Machine-learning estimates for possibly hypothetical materials (not calculations):

1. ZnAu2O4 in I41/a: ML-DFT-r2SCAN electronic dielectric constant 7.6
2. Pnma HfSi (110) on Fm-3m Rb2S (111): ML-r²SCAN+rVV10 with HSE06 band edges (remark: this method failed a lab check) φBn 0.5 eV
3. Sc2TiTe2O9 in Cm, interstitial Ag: an ML model of the study of a defect (r²SCAN, against HSE06's band edges) (remark: further charges may be stable) ΔEf of the defect at midgap under optimal growth conditions for its formation 1.9 eV
4. tetragonal La3MnPd12 in P4/mmm, No. 123: ML-DFT-r2SCAN formation energy per atom -0.7 eV per atom
5. I-42d AgGaTe2(110) on R-3m RbNdO2(10-14), fit 3: ML-r²SCAN+rVV10 (remark: this method failed a lab check) work of separation W_sep 0.5 J/m2
6. monoclinic KMoOCl4 in P21/c, No. 14: ML-r²SCAN+U (remark: without LO-TO splitting) maximum zone-center phonon frequency (no LO-TO splitting) 952 cm^-1
7. tetragonal Nb2Ru3Cd in P4/mmm, No. 123: ML-DFT-r2SCAN bulk modulus K 207 GPa
8. rhombohedral Sc2Zn15In2 in R-3m, No. 166: ML-DFT-r2SCAN formation energy per atom -0.2 eV per atom
9. orthorhombic Al3Ge4Pd3 (041) surface in Pbam, No. 55: ML-BEEF-vdW, on RPBE's structures BEEF-vdW-computed energy of adsorption for CO -0.6 eV
10. cubic WNiP2 in Im-3m, No. 229: ML-DFT-r2SCAN formation energy per atom -0.3 eV per atom
11. CaBa3S3 in R-3, (0001) surface: ML-DFT-r2SCAN surface energy σ 0.5 J/m2
12. orthorhombic Ca3Au2Zn2 in Immm, No. 71: ML-DFT-r2SCAN bulk modulus K 49 GPa